Output of a DFT surrogate for real and hypothetical materials:

amorphous Sb19As27Al17Se37 by ML-r2SCAN+rVV10 (remark: a learned potential made the glass) -> formation energy -0.35 eV/atom
amorphous Si–Ti–O (19 at.% Si, 14.3 at.% Ti and 66.7 at.% O) by ML-r2SCAN+rVV10 (remark: a learned potential made the glass) -> formation energy -3.07 eV/atom
amorphous B–Al–O (34 at.% B, 6 at.% Al and 60 at.% O) by ML-r2SCAN+rVV10 (remark: a learned potential made the glass) -> formation energy -2.63 eV/atom
amorphous Al70Zr16Y14 oxide by ML-r2SCAN+rVV10 (remark: a learned potential made the glass) -> formation energy -3.40 eV/atom